# Neural-network predictions for known or invented materials (not simulated directly)

Rh2Mo3O12 [R-3] by ML-r²SCAN shifted to the HSE06 gap → maximum theoretical PV efficiency for a 0.5-micrometer-thick absorber (direct absorption only) 4.1 %
Y3Hf3Mg8Ge4 [Pmm2] by ML-r2SCAN meta-GGA → interband part of Im ε(ω) at a photon energy of 0.5 eV 45.3
Hf2GeN [P6_3/mmc] by ML-r2SCAN meta-GGA → ε″(633 nm) 18.3
Sr6RhZn [C2/m] by ML-r²SCAN+rVV10 → fraction of incident sunlight absorbed by an opaque specimen 38.6 %
LaScB2O6 [R-3] by ML-r2SCAN meta-GGA → energy separation between the two lowest conduction bands 0.06 eV
melt-quenched amorphous Sc0.65Ta0.22Hf0.13O1.78 by ML-r²SCAN+rVV10 (remark: a learned potential made the glass) → average bond distance 2.082 angstrom
La4As2TeS [Imma] by ML-r²SCAN+rVV10 → phonon contribution to the Helmholtz free energy (T = 600 K) -197 meV per atom
Co2Ga5Be5Ca6 [P-62m] by ML-r2SCAN meta-GGA → ε″(633 nm) 15.1
Rh4Ir2In4TiHf [R-3] by ML-r2SCAN meta-GGA → R at λ = 633 nm 53.2 %
Pt4CuAg3 [P2/m] by ML-r²SCAN+rVV10 → transverse sound velocity 1.93 km s⁻¹
In4AsP3 [Amm2], neutral P vacancy, P-rich conditions by ML-r²SCAN+rVV10 → ΔE_f without atomic relaxation 3.15 eV
Ti3Cu4/CdSe(0001) interface by ML-r²SCAN with HSE06 band edges (remark: this method failed a lab check) → Schottky barrier to the valence band 1.90 eV
Ir4TaLa2Si3 [P-4m2] by ML-r2SCAN meta-GGA → stiffness matrix element C66 82.6 GPa
Sn6ScNd [P4/mmm] by ML-r2SCAN meta-GGA → R at λ = 650 nm 72.4 %
CuCr6MgTe4Se4 [I4/mmm] by ML-r²SCAN+rVV10 → resistivity–mean free path product along the best axis 36.6 ×10⁻¹⁶ Ω m²
V4Cr2Si5 [Ibam] by ML-r2SCAN meta-GGA → DOS at the Fermi level 0.615 per eV per atom
Ti3Zr3Hf4Si8 [P6_3mc] by ML-r2SCAN meta-GGA → maximum plasma frequency 2.83 eV
V4Cu3InO12 [R3] by ML-r²SCAN+U → E(lowest non-FM order) − E(FM) 4 meV per magnetic atom
MnCaP2O7 [P-1], at a temperature of 300 K by ML-r²SCAN+U → lattice thermal conductivity (k_L) 2.16 W/(m K)
Sr2UTeO8 [P21/c] by ML-HSE06 hybrid DFT → electronic zero-frequency reflectivity R(0) 0.095
MnZnCu2Te4 [I-42m] by ML-r²SCAN+rVV10 → stiffness matrix element C44 12.6 GPa
Pd2AgF5 [Pnma], at a temperature of 300 K by ML-r2SCAN meta-GGA → heat-capacity-weighted anharmonic linewidth (% of frequency) 6.11
AsI3 [Cm], at a temperature of 300 K by ML-r²SCAN+rVV10 → lattice thermal conductivity (k_L) 0.52 W/(m K)
N18H20O8P2Pb [C2] by ML-r²SCAN+rVV10 → stiffness matrix element C13 27 GPa
PtSi23O48 [P1] by ML-HSE06 hybrid DFT → optical anisotropy Δn 0.030
V4Nb2Mg12O27 [Cm] by ML-r2SCAN meta-GGA → frequency of the strongest IR mode 545 cm-1
GeRu2O5 [C2/c] by ML-r2SCAN meta-GGA → total magnetic moment per atom 0.001 μ_B/atom
CdCaAsF [P4/nmm], at a temperature of 300 K by ML-r2SCAN meta-GGA → wavenumber below which vibrational modes carry 50% of the heat current 52.4 cm-1
Ru2Y3Ge7 [Cmmm] by ML-r2SCAN meta-GGA → resistivity–mean free path product along the best axis 14.3 ×10⁻¹⁶ Ω m²
TbRb2GeTeCl5 [R-3m] by ML-r²SCAN+rVV10 → phonon contribution to the Helmholtz free energy (T = 298 K) -61 meV per atom
Zr2MgHf4B10 [P4/mbm] by ML-r2SCAN meta-GGA → λ × ρ_0 27.7 ×10⁻¹⁶ Ω m²
SnH2F2 [Im-3m] by ML-r2SCAN meta-GGA → theoretical minimum κ_L 0.561 W/(m K)